Machine-learning estimates, not calculations

formula  symmetry  system  method  result
monoclinic ZrO2  -  Na–Mg defect pair (NaZr–MgZr)  ML-estimated HSE06  pair binding energy for Fermi level at the host's own trapped hole's level (positive = bound) 0.02 eV
GaN  -  P–F defect pair (PGa–FN)  estimated HSE06  pair binding energy for (F_{N}–P_{Ga})^2+ formed from F_{N}^0 + P_{Ga}^2+ (positive = bound) 1.09 eV
ordered Hf0.5Zr0.5O2  Pc  I–Ca defect pair (IO–CaHf), modeled as an ordered alloy  ML-estimated HSE06  pair binding energy for (Ca_{Hf}–I_{O})^3- formed from Ca_{Hf}^2- + I_{O}^- (positive = bound) 0.34 eV
diamond cubic Si  Fd-3m  Al on Si's site next to F on Si's site  estimated HSE06  pair binding energy for neutral defects (positive = bound) 2.61 eV
ZnGaInO4  P2/m  K–Li defect pair (K_{i}–Li_{In}), modeled as an ordered alloy  ML-predicted HSE06  pair binding energy for (Li_{In}–K_{i})^- formed from Li_{In}^2- + K_{i}^+ (positive = bound) 1.41 eV
corundum (Al2O3)  -  Mn–Cl defect pair (MnAl–ClO)  ML-estimated HSE06  pair binding energy for neutral defects (positive = bound) 5.59 eV
cubic Sc2O3  Ia-3  Be on Sc's site next to Sb on Sc's site  ML-predicted HSE06  pair binding energy for n-type limit, E_F = E_c (positive = bound) 0.16 eV
MgO  Fm-3m  Ge on Mg's site next to Re on Mg's site  estimated HSE06  pair binding energy for neutral defects (positive = bound) 0.74 eV
CuAu-I ordered In0.5Ga0.5As  P-4m2  vacancy–Sr defect pair (VAs–SrGa), modeled as an ordered alloy  ML-HSE06  pair binding energy for (Sr_{Ga}–V_{As})^0 formed from Sr_{Ga}^- + V_{As}^+ (positive = bound) 1.03 eV
bixbyite Y2O3  -  Li–Ca defect pair (LiY–CaY)  ML-HSE06  pair binding energy for (Ca_{Y}–Li_{Y})^- formed from Ca_{Y}^- + Li_{Y}^0 (positive = bound) 0.6 eV
CaF2  Fm-3m  Co–Na defect pair (Co_{i}–Na_{Ca})  ML-predicted HSE06  pair binding energy for neutral defects (positive = bound) 6.61 eV
rutile TiO2  -  Re–Mg defect pair (ReTi–MgTi)  estimated HSE06  pair binding energy for E_F = E_v + E_g/2 (positive = bound) 0.51 eV
Ge  -  Li–Sb defect pair (Li_{i}–Sb_{Ge})  estimated HSE06  pair binding energy for n-type limit, E_F = E_c (positive = bound) -0.08 eV
zircon-type HfSiO4  -  N–La defect pair (NO–LaHf)  ML-HSE06  pair binding energy for (La_{Hf}–N_{O})^3+ formed from La_{Hf}^- + N_{O}^4+ (positive = bound) 1.89 eV
InP  -  P–B defect pair (PIn–BIn)  ML-estimated HSE06  pair binding energy for E_F = E_v + E_g/2 (positive = bound) 0.02 eV
bixbyite In2O3  -  W–W defect pair (WIn–WIn)  estimated HSE06  pair binding energy for (W_{In}–W_{In})^6+ formed from W_{In}^3+ + W_{In}^3+ (positive = bound) -2.49 eV
monoclinic HfO2  P21/c  In on Hf's site next to P on Hf's site  surrogate HSE06  pair binding energy for (In_{Hf}–P_{Hf})^0 formed from In_{Hf}^- + P_{Hf}^+ (positive = bound) 0.52 eV
4H-SiC  P63mc  Be–Mg defect pair (Be_{i}–Mg_{Si})  ML-predicted HSE06  pair binding energy for (Mg_{Si}–Be_{i})^+ formed from Mg_{Si}^- + Be_{i}^2+ (positive = bound) 2.32 eV
α-quartz SiO2  -  N–Ca defect pair (N_{i}–Ca_{Si})  ML-predicted HSE06  pair binding energy for E_F = E_v + E_g/2 (positive = bound) 2.23 eV
wurtzite ZnO  P63mc  Al on Zn's site next to Zr on Zn's site  surrogate HSE06  pair binding energy for p-type limit, E_F = E_v (positive = bound) -0.87 eV
AlN  -  Y–O defect pair (YAl–ON)  ML-predicted HSE06  pair binding energy for p-type limit, E_F = E_v (positive = bound) 0.43 eV
β-Si3N4  P63/m  Ti–Re defect pair (TiSi–ReSi)  ML-predicted HSE06  pair binding energy for (Re_{Si}–Ti_{Si})^2- formed from Re_{Si}^- + Ti_{Si}^- (positive = bound) 0.12 eV
2H-WS2  P63/mmc  Ta on W's site next to Ti on W's site  ML-predicted HSE06  pair binding energy for (Ta_{W}–Ti_{W})^3- formed from Ta_{W}^- + Ti_{W}^2- (positive = bound) -1.18 eV
zinc-blende AlAs  F-43m  Si on Al's site next to Ti on Al's site  ML-HSE06  pair binding energy for neutral defects (positive = bound) 0.58 eV
tetragonal rutile SnO2  -  Zn–Li defect pair (ZnSn–LiSn)  ML-HSE06  pair binding energy for neutral defects (positive = bound) 1.84 eV
2H-WSe2  P63/mmc  Mo on W's site next to Mo on W's site  ML-predicted HSE06  pair binding energy for E_F = E_v + E_g/2 (positive = bound) -0.16 eV
Si2N2O  Cmc21  F on N's site next to Sr on Si's site  estimated HSE06  pair binding energy for n-type limit, E_F = E_c (positive = bound) -0.45 eV
antiferrodistortive TiSrO3  -  pair made of a vanadium interstitial defect and a Se dopant on an O site  ML-predicted HSE06  pair binding energy for Fermi level at the host's own trapped hole's level (positive = bound) -0.96 eV
GaAs  -  Fe–C defect pair (Fe_{i}–C_{As})  ML-estimated HSE06  pair binding energy for (C_{As}–Fe_{i})^- formed from C_{As}^- + Fe_{i}^0 (positive = bound) 0.15 eV
2H-MoS2  P63/mmc  Cl–Al defect pair (ClS–AlMo)  ML-predicted HSE06  pair binding energy for (Al_{Mo}–Cl_{S})^0 formed from Al_{Mo}^- + Cl_{S}^+ (positive = bound) 1.02 eV
c-BN  -  O–Fe defect pair (ON–FeB)  surrogate HSE06  pair binding energy for neutral defects (positive = bound) 3.64 eV
hexagonal La2O3  P-3m1  Cl–C defect pair (Cl_{i}–C_{O})  ML-estimated HSE06  pair binding energy for (C_{O}–Cl_{i})^7+ formed from C_{O}^6+ + Cl_{i}^+ (positive = bound) -0.24 eV